Surrogate-model predictions

| Compound | Space group | Case | Method | Remark | Result |
|---|---|---|---|---|---|
| m-HfO2 | - | complex formed by a substitutional arsenic impurity at the oxygen site and the cobalt interstitial | surrogate HSE06 hybrid DFT | shallow levels aren't counted | E(4+/3+) - E_VBM 1.69 eV |
| α-Al2O3 | R-3c | interstitial H next to interstitial Ni | ML-predicted HSE06 hybrid DFT | shallow levels aren't counted | E(3+/2+) - E_VBM 2.45 eV |
| low quartz (SiO2) | - | complex formed by the copper interstitial and the lithium interstitial | ML-HSE06 hybrid DFT | shallow levels aren't counted | E(2+/0) - E_VBM 4.38 eV |